Sr<sub>5</sub>In<sub>6</sub> [P-6m2], neutral point defect V<sub>Sr</sub>, Sr-rich chemical potentials | ML-DFT-r2SCAN | defect formation energy 1.6 eV
Ni<sub>2</sub>GaGe [P2<sub>1</sub>/m], Ge_Ga + Ga_Ge antisite pair, charge: 0 | ML-DFT-r2SCAN | antisite pair formation energy (nearby sites) 0.2 eV